The numbers that follow are not calculations or measurements: all are machine-learned estimates of what the specified method would give. Some random noise has been added.

Property: minimum segregation energy (interface minus semiconductor interior, at the most favourable site); system: the Cu interstitial at the interface between Au (fcc) and Ge (001) (remark: an idealized interface); ML-r²SCAN value: about -1.8 eV.
If ML-HSE is used for Br on Ge's site next to Mn on Si's site in zinc-blende SiGe (F-43m, an ordered alloy), the resulting binding energy (neutral defects, isolated defects minus complex) is 2.1 eV.
The ML-HSE data give the E$_{bind}$ (neutral defects, energy cost of separating the pair) for a complex of In on a lattice site and interstitial S in Si as 0.7 eV.
In this work, the segregation energy (best interface site versus semiconductor bulk, negative values favour pile-up) for the PtIn2/Ge (001) interface with an interstitial Mo atom (remark: an idealized interface) at the ML-r²SCAN level is about -2.88 eV.
The interface segregation energy (lowest-energy interface site minus semiconductor bulk site) for the PdGe/Ge (111) heterointerface hosting one O atom in an interstitial position (remark: an idealized interface), according to ML-r²SCAN, is -1.0 eV.
